Task: estimate the ML-DFT (r2SCAN) result for C8Ge9Ru2Sn2TaTi7 (Amm2, #38).
Answer: estimated bandgap energy 0.0 eV

Task: estimate the ML-DFT (r2SCAN) result for the (170) surface of Rb2CuAs (Cmcm).
Answer: ionization energy 1.7 eV

Task: estimate the ML-DFT (r2SCAN) result for Cd2TiO4 (Pbam).
Answer: electron band mass 0.4 m0

Task: estimate the ML-r2SCAN+rVV10 with HSE06 band edges result for the Al(110)/Ag4SiO4(101) interface (remark: this method failed a lab check).
Answer: electron injection barrier 0.3 eV

Q: What does ML-DFT (r2SCAN) give for Bi12InIrO24Y2 (Imm2, #44) (remark: without LO-TO splitting)?
A: The highest phonon wavenumber at q = 0 (without LO–TO splitting) is 656 1/cm.

Q: What does ML-r2SCAN+rVV10 give for a hexagonal La(0001)/RbTmS2(10-14) stack (remark: this method failed a lab check)?
A: The work of interfacial separation is 0.9 J/m^2.

Q: What does ML-DFT (r2SCAN) give for the NbGa3/CdTe(110) metal-semiconductor junction?
A: The interfacial energy is 1.2 J/m^2.

Q: What does ML-r2SCAN with HSE06's shift give for amorphous Ni75Zr16La9 oxide (remark: a learned potential made the glass; this method failed a lab check)?
A: The estimated optical band gap (Tauc) is 4.3 eV.

Task: estimate the ML-r2SCAN+rVV10 result for Mo(110) on Si-ended V3Si(111) (A15 structure) (remark: this method failed a lab check).
Answer: work of separation (WoS) 4.5 J/m^2

Q: What does ML-r2SCAN+rVV10 give for amorphous Sn43Ga43In14 oxide (remark: a learned potential made the glass)?
A: The E is 126 GPa.

Task: estimate the ML-DFT (r2SCAN) result for the (001) surface of La2Mn10As3P3 (Pm).
Answer: E_vac − EF 3.4 eV

Q: What does ML-r2SCAN+rVV10 give for Cd2HN2O2Re (Pmn21, #31)?
A: The ΔHf is -0.7 eV per atom.

Q: What does ML-r2SCAN+rVV10 give for a-Hf0.49Y0.32Ta0.15La0.04O1.9 (remark: a learned potential made the glass)?
A: The energy of formation is -3.7 eV per atom.

Q: What does ML-DFT (r2SCAN) give for Zr4N3S (P63/mmc)?
A: The free-carrier plasma frequency is 4.1 eV.

Task: estimate the ML-r2SCAN+rVV10 result for a CuZn(110) coating on BaF2(111) (remark: this method failed a lab check).
Answer: work of separation (WoS) 0.4 J/m^2

Q: What does ML-DFT (r2SCAN) give for FeGe53 (F-43m, #216)?
A: The shear modulus μ is 50 GPa.